- KSbO3/LaLuO3 heterojunction, (001) orientation, at the in-plane lattice constant of Y0.5Bi0.5ScO3: an ML model of a dielectric-dependent hybrid + SOC (remark: this method failed a lab check) valence band step from the second layer to the first layer -0.86 eV
- eringaite (Ca3Sc2Si3O12), paired Ca-on-Sc and Sc-on-Ca antisites, charge: 0: ML-r²SCAN site-exchange energy for two neighboring atoms 1.94 eV
- B1 Mo2 Pt2 Ta3 W3 (Immm): ML-r²SCAN ωp 3.39 eV
- (110) Gd2 Hg1 surface (I4/mmm): ML-r²SCAN WF 3.30 eV
- Be2 Ge1 O4 (I4/mmm), paired Be-on-Ge and Ge-on-Be antisites, charge: 0: ML-r²SCAN site-exchange energy for two neighboring atoms 1.50 eV
- (100) Mg2 O5 Se1 surface (C2/m): ML-r²SCAN ionization potential (IP) 7.40 eV
- Ba2 In2 O5 (Pnma): ML-r2SCAN+rVV10 bulk modulus K 100 GPa
- ZnO-SiO2 glass (molar ratio 69:31): ML-r2SCAN+rVV10 (remark: a learned potential made the glass) Young's modulus (Y) 82 GPa
- a-Y0.6Sc0.4O1.29N0.14 in contact with GaN: ML-r2SCAN with hybrid band edges (remark: a learned potential made the glass; this method failed a lab check) electron barrier height 1.40 eV
- Si (100) contacted by HfC, with interfacial La: ML-r2SCAN with HSE06 band edges (remark: this method failed a lab check) φBn 0.26 eV
- PrV2Ir2 (I4/mmm): ML-r²SCAN (remark: 4f levels left out) estimated VBM–CBM gap 0.00 eV
- Cu1 H1 P4 Si2 (I-42m): ML-HSE06+D3 static dielectric constant 10.1
- (310) Ga1 S4 Y4 Zr1 surface (I4/m): ML-PBEsol surface energy σ 0.80 J/m2
- HfIr3 (111)/Au2O3 (100) interface: ML-r2SCAN+rVV10 (remark: this method failed a lab check) interfacial work of separation 4.48 J/m2
- KLiMgSbP (P4/nmm), interstitial Ar: an ML model of the study of a defect (r2SCAN, against HSE06's band edges) (remark: further charges may be stable) defect formation energy at mid-gap under the most favorable growth conditions 2.67 eV
- S4 Sn1 Sr2 (Ama2), arsenic replacing sulfur (AsS): ML-r2SCAN+rVV10 with HSE06 band edges (remark: further charges may be stable) ε(0/-1) − Ev 1.76 eV
- ZnO-SnO2-GeO2-MgO glass (molar ratio 41:31:16:12): ML-r2SCAN+rVV10 (remark: a learned potential made the glass) E_form -1.81 eV atom⁻¹
- N2 S3 Y4 (C2/m): ML-HSE06 optical dielectric constant 5.48
- SmCoC2 (Cc), neutral C vacancy, C-rich: ML-r²SCAN formation energy E_f 1.72 eV
- (011) Au1 Cl5 Cu1 surface (P-1), from the bulk band edges: ML-HSE06 ionization potential (IP) 8.22 eV
- Cl1 Ge7 H8 O6 Ta1 (Cm): ML-HSE06 estimated VBM–CBM gap 3.25 eV
- AlGaSb2 (110) contacted by Zr2Cu: ML-r²SCAN areal energy density of the interface -0.25 J/m2
- Y2O3-SiO2-Al2O3 glass (molar ratio 30.5:58.2:11.3): ML-r²SCAN (remark: a learned potential made the glass) static k value 10.5
- Cr1 F7 Mo1 (P-1): ML-r2SCAN+U and HSE06 static dielectric constant 5.94